Machine-learning estimates for materials that may not exist (not first-principles results).

Fe2SnPbI4Br6 [#12] was studied in ML-r²SCAN+rVV10, where its hole effective mass mp* equals 1.94 m_0.
Within ML-r²SCAN+rVV10, BaTa2Se4 [Pmm2] is found to have a hole effective mass mp* of 0.76 m_0.
K2BiPaO6 [#225] was studied in ML-r2SCAN, where its hole effective mass mp* equals 1.83 m_0.
Within ML-r2SCAN, Li8Hf4Mo3WN16 [P21/c] is found to have a hole effective mass mp* of 1.13 m_0.
Within ML-r2SCAN, CaAs2 [#14] is found to have a hole effective mass mp* of 0.54 m_0.
Within ML-r2SCAN, Sr14MgB4N14 [#1] is found to have a hole effective mass mp* of 4.7 m_0.
RbCdScF6 [P61] was studied in ML-r2SCAN, where its hole effective mass mp* equals 19.9 m_0.
Within ML-r²SCAN+rVV10, Rb4Ba3Lu3TaW2Se15 [#62] is found to have a hole effective mass mp* of 3.4 m_0.
Within ML-r²SCAN+U, SrPb2(RuO4)2 [#148] is found to have a hole effective mass mp* of 2.76 m_0.
KRbLi2N4O12 [#43] was studied in ML-r²SCAN+U, where its hole effective mass mp* equals 28.5 m_0.
Within ML-r2SCAN, scandium orthoborate [#62] is found to have a hole effective mass mp* of 2.32 m_0.
Pb2La2O7 [#227] was studied in ML-r2SCAN, where its hole effective mass mp* equals 2.05 m_0.
SnGe2TeSe2 [#36] was studied in ML-r²SCAN+rVV10, where its hole effective mass mp* equals 0.54 m_0.
Nb2GeSnS6 [#5] was studied in ML-r2SCAN, where its hole effective mass mp* equals 0.85 m_0.
Within ML-r2SCAN, Er4B6O15 [#15] is found to have a hole effective mass mp* of 6.3 m_0.
Within ML-r2SCAN, ZrGeF6 [#12] is found to have a hole effective mass mp* of 1.20 m_0.
Within ML-r²SCAN+rVV10, Fr2KYI6 [#225] is found to have a hole effective mass mp* of 1.52 m_0.
Within ML-r²SCAN+rVV10, BGSe [#7] is found to have a hole effective mass mp* of 1.38 m_0.
Mo(Se2O5)(SeO4) [#9] was studied in ML-r²SCAN+U, where its hole effective mass mp* equals 7.1 m_0.
Within ML-r2SCAN, Cs3EuTlClF12 [Immm] is found to have a hole effective mass mp* of 17.4 m_0.
Within ML-r²SCAN+rVV10, Ag2SnTe2 [C2/c] is found to have a hole effective mass mp* of 0.255 m_0.
Within ML-r²SCAN+rVV10, Sr2InTiSe5 [Cmc21] is found to have a hole effective mass mp* of 8.1 m_0.
Sr2HoTaO6 [#14] was studied in ML-r2SCAN, where its hole effective mass mp* equals 5.1 m_0.
ThGe3AtN5 [#195] was studied in ML-r²SCAN+rVV10, averaged at 300 K, where its avg. mh* equals 2.21 m_0.